Machine-learning estimates, not calculations

Pa-3 MgTe2(110) on P-4m2 InGaAs2(100) [zincblende (110)] / surrogate r2SCAN+rVV10 / work of separation: 0.7 J m-2
AlAs(110) (F-43m) covered by KHoS2(10-14) (R-3m) / surrogate r2SCAN+rVV10 / work of separation: 0.7 J m-2